# Estimates from a network trained on simulations

Pt9MoVMg (P-6) by ML-r2SCAN → Drude plasma frequency 2.97 eV
vanadium(110)–monolayer bismuth oxyiodide interface by ML-r²SCAN+rVV10 → rigid work of separation 1.01 J/m2
amorphous Fe86Si6B8 by ML-r2SCAN (remark: a learned potential made the glass) → mass density ρm 7.33 g cm⁻³
In5PtLa (P4/mmm) by ML-r2SCAN → estimated band gap 0.00 eV